C1 Ge2 Zr3 (P6/mmm, #191) by ML-PBEsol → bulk modulus 143 GPa
non-crystalline 77.3SiO₂·22.7Li₂O by ML-r2SCAN+rVV10 (remark: a learned potential made the glass) → Young's modulus 67 GPa
sodium yttrium oxide (Pc, #7), (010)-oriented surface by ML-r2SCAN → ionization energy 4.20 eV
Mo2Cr3C2 (C2/c), (301) surface by ML-r2SCAN → surface energy 2.62 J/m2
F1 O3 Ta1 Zn1 (P-1, #2), lithium substitutional on zinc by ML-r2SCAN with HSE06 band edges (remark: further charges may be stable) → transition level above valence band (+1/0) 0.84 eV
VSi31O64 (C2) by ML-r2SCAN → mean electron mass 27.4 m_e
F-43m InSb(100) on Cmcm ZrSi2(021) by ML-r2SCAN+rVV10 (remark: this method failed a lab check) → work of separation 1.39 J/m²
Ca1 Ir1 O6 Y1 (P-31c, #163), (10-11)-oriented surface by ML-r2SCAN → work function 5.94 eV